crystal & space group & theory & electron-phonon resistivity at 300 K [μΩ cm] \\
\hline
hexagonal Au2 Ba12 Rh3 Ti1 & P6/mmm & ML-PBEsol & 134 \\